Estimated by a model fitted to DFT

[surrogate HSE06] InP (F-43m), Mo migration by the interstitial mechanism, zinc-blende, charge +4: migration barrier = 1.92 eV
[ML-estimated HSE06] low quartz (SiO2), pair made of an oxygen vacancy defect and the potassium interstitial (remark: shallow levels aren't counted): (+/0) level relative to the valence band maximum = 6.05 eV
[estimated HSE06] HfO2 (Pca21), N on O's site next to interstitial Be: binding energy of the complex (energy cost of separating the pair) for N_{O}^{-} + Be_{i}^{2-} ⇌ (N_{O}-Be_{i})^{3-} = -0.07 eV
[ML-HSE06] monoclinic ZrO2, pair made of hafnium at the zirconium position and phosphorus at the zirconium position: binding energy of the complex (energy cost of separating the pair) for Fermi level at the host's own trapped hole's level = 0 eV
[ML-HSE06] zinc-blende GaAs (F-43m), interstitial Be next to interstitial vanadium (V, which isn't a vacancy): binding energy of the complex (energy cost of separating the pair) for Be_{i}^{2+} + vanadium_{i}^{0} ⇌ (Be_{i}-vanadium_{i})^{2+} = 0.49 eV
[surrogate HSE06] AlN, antimony diffusing interstitially, charge state +5: migration barrier = 3.21 eV
[surrogate HSE06] cubic Y2O3 (Ia-3), Ag on Y's site next to Ag on Y's site (remark: shallow levels aren't counted): (+/0) level relative to the valence band maximum = 0.42 eV
[ML-HSE06] ZnTe, boron–vacancy pair moving on the zinc sublattice, charge state -1: migration barrier = 1.99 eV